Estimated by a model fitted to DFT

HfN(100) covered by Hf<sub>3</sub>AlN(010); ML-predicted r2SCAN+rVV10; interfacial work of separation 2.8 J/m2
P4/nmm ZrSiSe(001) on Pnnm CuSe2(001); ML-predicted r2SCAN+rVV10; interfacial work of separation 0.28 J/m2
Mg<sub>4</sub>Nb<sub>2</sub>O<sub>9</sub>(0001) covered by CdF<sub>2</sub>(111); ML-predicted r2SCAN+rVV10; interfacial work of separation 0.98 J/m2
FeRh(110) covered by VNi<sub>3</sub>(112); ML-predicted r2SCAN+rVV10; interfacial work of separation 4.64 J/m2
Pm-3m ScPt3(110) on Pm-3m YMg(110); ML-predicted r2SCAN+rVV10; interfacial work of separation 4.85 J/m2
GaSb(110) covered by RbNdS<sub>2</sub>(10-14); ML-predicted r2SCAN+rVV10; interfacial work of separation 0.43 J/m2
P63mc GaN(10-10) on P4/mmm K2PtCl4(001); ML-predicted r2SCAN+rVV10; interfacial work of separation 0.33 J/m2
Ni<sub>5</sub>Ge<sub>3</sub>(100) covered by RuO<sub>2</sub>(100); ML-predicted r2SCAN+rVV10; interfacial work of separation 2.36 J/m2
SrNbO<sub>3</sub>(100) covered by Nb<sub>2</sub>Se<sub>3</sub>(10-1); ML-predicted r2SCAN+rVV10; interfacial work of separation 1.32 J/m2
SiO<sub>2</sub>(100) [I-42d] covered by Hf(10-11); ML-predicted r2SCAN+rVV10 (remark: this method failed a lab check: work of separation); interfacial work of separation 3.18 J/m2
Pd<sub>4</sub>Se(110) covered by Pd<sub>3</sub>B(001); ML-predicted r2SCAN+rVV10; interfacial work of separation 3.28 J/m2
ZnSe(110) covered by TiO(201); ML-predicted r2SCAN+rVV10 (remark: this method failed a lab check: work of separation); interfacial work of separation 1.41 J/m2
GaP(110) covered by ZrSi<sub>2</sub>(001); ML-predicted r2SCAN+rVV10 (remark: this method failed a lab check: work of separation); interfacial work of separation 1.26 J/m2
Cu3Au(111) on AlF3(11−20) (rhombohedral trifluoride structure); ML-predicted r2SCAN+rVV10 (remark: this method failed a lab check: a work of adhesion's change between two substrates); interfacial work of separation 0.3 J/m2
I-42d AgGaSe2(101) on P63mc InN(11-20); ML-predicted r2SCAN+rVV10; interfacial work of separation 1 J/m2
ZrGeTe<sub>4</sub>(010) covered by TiIr<sub>3</sub>(100); ML-predicted r2SCAN+rVV10 (remark: this method failed a lab check: work of separation); interfacial work of separation 2.46 J/m2
BeO(10−10) with an Au(111) overlayer; ML-predicted r2SCAN+rVV10 (remark: this method failed a lab check: a work of adhesion's change between two substrates); interfacial work of separation 0.58 J/m2
V<sub>3</sub>S(110) covered by Ir<sub>2</sub>P(110); ML-predicted r2SCAN+rVV10; interfacial work of separation 3.65 J/m2
SnSe(010) [Cmcm] covered by BaSb<sub>2</sub>O<sub>6</sub>(11-20); ML-predicted r2SCAN+rVV10; interfacial work of separation 0.59 J/m2
P6/mmm HfB2(10-11) on I4/mmm Y2BiO2(101); ML-predicted r2SCAN+rVV10; interfacial work of separation 1.62 J/m2
KLaS<sub>2</sub>(10-14) covered by LiPb(11-20); ML-predicted r2SCAN+rVV10 (remark: this method failed a lab check: work of separation); interfacial work of separation 0.48 J/m2
SrPd<sub>5</sub>(0001) covered by MoSi<sub>2</sub>(110); ML-predicted r2SCAN+rVV10; interfacial work of separation 4.05 J/m2
SrCaGe(100) covered by NbRu(111); ML-predicted r2SCAN+rVV10 (remark: this method failed a lab check: work of separation); interfacial work of separation 2.02 J/m2
hexagonal MoTe<sub>2</sub>(0001) covered by NbIr<sub>3</sub>(111); ML-predicted r2SCAN+rVV10 (remark: this method failed a lab check: work of separation); interfacial work of separation 1.46 J/m2